Estimates for ideal, clean interfaces

| crystal | method | remark | result |
|---|---|---|---|
| orthorhombic YCuS2 (100) on top of rhombohedral RbLaO2 (0001) | estimated r2SCAN+rVV10 | - | work of separation per unit area 0.27 J m-2 |
| Pm-3m NbRh3(110) on Immm LiC(011) | estimated r2SCAN+rVV10 | this method failed a lab check: work of separation | work of separation per unit area 2.34 J m-2 |
| hexagonal Pd2Si (10-10) on top of hexagonal Mg (10-10) | estimated r2SCAN+rVV10 | - | work of separation per unit area 2.43 J m-2 |
| Ti (0001)/Sc-terminated ScB2 (0001) | estimated r2SCAN+rVV10 | this method has passed no lab check, and failed one on pairs that react | interface separation energy 3.37 J m-2 |
| C49 ZrSi2 (001) on top of hexagonal Ru (0001) | estimated r2SCAN+rVV10 | - | work of separation per unit area 4.25 J m-2 |
| tetragonal ZrAl3 (101) on top of orthorhombic Sr2PdO3 (001) | estimated r2SCAN+rVV10 | this method failed a lab check: work of separation | work of separation per unit area 1.58 J m-2 |
| hexagonal Mg (10-11) on top of hexagonal BaAg5 (10-10) | estimated r2SCAN+rVV10 | - | work of separation per unit area 1.69 J m-2 |
| P-43m Cu3TaS4(110) on R-3c Fe2O3(01-12) | estimated r2SCAN+rVV10 | - | work of separation per unit area 0.7 J m-2 |
| cubic ZrIr3 (110) on top of Ruddlesden-Popper Ca3Ti2O7 (100) | estimated r2SCAN+rVV10 | this method failed a lab check: work of separation | work of separation per unit area 1.45 J m-2 |
| pyrite-type PtAs2 (100) on top of tetragonal GeO2 (110) | estimated r2SCAN+rVV10 | - | work of separation per unit area 1.1 J m-2 |
| tetragonal TiAl (001) on top of fcc Au (100) | estimated r2SCAN+rVV10 | - | work of separation per unit area 4.88 J m-2 |
| cementite-type Cr3C (011) on top of cubic PdCu3 (100) | estimated r2SCAN+rVV10 | - | work of separation per unit area 3.96 J m-2 |
| fcc Pt (100) on top of cubic CsCl (100) | estimated r2SCAN+rVV10 | this method failed a lab check: work of separation | work of separation per unit area 0.82 J m-2 |
| cubic LaSb (100) on top of tetragonal TiSb2 (110) | estimated r2SCAN+rVV10 | - | work of separation per unit area 1.09 J m-2 |
| cubic BaMoO3 (110) on top of tetragonal VNi3 (101) | estimated r2SCAN+rVV10 | - | work of separation per unit area 2.62 J m-2 |
| orthorhombic Ta5B6 (010) on top of cubic Si (111) | estimated r2SCAN+rVV10 | this method failed a lab check: work of separation | work of separation per unit area 3.51 J m-2 |
| α-V3S (100) on top of hexagonal Hf5Si3 (10-10) | estimated r2SCAN+rVV10 | - | work of separation per unit area 3.95 J m-2 |
| body-centered tetragonal In (110) on top of rhombohedral Ni3S2 (01-12) | estimated r2SCAN+rVV10 | - | work of separation per unit area 2.05 J m-2 |
| hexagonal Y5Ge3 (10-10) on top of rhombohedral NaScO2 (0001) | estimated r2SCAN+rVV10 | this method failed a lab check: work of separation | work of separation per unit area 0.54 J m-2 |
| I4/mmm Rb2CaH4(001) on P4/nmm CaHBr(001) | estimated r2SCAN+rVV10 | - | work of separation per unit area 0.15 J m-2 |
| hexagonal YGa2 (10-11) on top of hexagonal LaZn5 (10-10) | estimated r2SCAN+rVV10 | - | work of separation per unit area 2.33 J m-2 |
| Pm-3m SrMg(110) on I4/mmm WSi2(001) | estimated r2SCAN+rVV10 | - | work of separation per unit area 2.42 J m-2 |
| tetragonal Hf3Ge2 (100) on top of body-centered tetragonal In (110) | estimated r2SCAN+rVV10 | - | work of separation per unit area 2.33 J m-2 |
| tetragonal Hf5Te4 (110) on top of tetragonal NbPd3 (001) | estimated r2SCAN+rVV10 | - | work of separation per unit area 2.22 J m-2 |
| P21/m TaSe3(001) on C2/m HgCdO2(11-1) | estimated r2SCAN+rVV10 | this method failed a lab check: work of separation | work of separation per unit area 0.61 J m-2 |
| Pnma TiB(001) on Fm-3m YN(100) | estimated r2SCAN+rVV10 | this method failed a lab check: work of separation | work of separation per unit area 1.87 J m-2 |
| Al3Sc(111) on TiO2-ended BaTiO3(001) (cubic perovskite structure) | estimated r2SCAN+rVV10 | this method failed a lab check: a work of adhesion's change between two substrates | interface separation energy 1.81 J m-2 |
| cubic Ir (100) on top of tetragonal ZrAl3 (001) | estimated r2SCAN+rVV10 | - | work of separation per unit area 5.78 J m-2 |
| cubic YB12 (110) on top of cubic CdTe (110) | estimated r2SCAN+rVV10 | this method failed a lab check: work of separation | work of separation per unit area 1.15 J m-2 |
| Fm-3m LuS(100) on P63/mmc Ru(10-11) | estimated r2SCAN+rVV10 | - | work of separation per unit area 2.85 J m-2 |
| cubic YMg (100) on top of rock-salt TbN (100) | estimated r2SCAN+rVV10 | this method failed a lab check: work of separation | work of separation per unit area 2.13 J m-2 |
| R-3m Al4C3(0001) on P-3m1 ZrSe2(0001) | estimated r2SCAN+rVV10 | - | work of separation per unit area 0.44 J m-2 |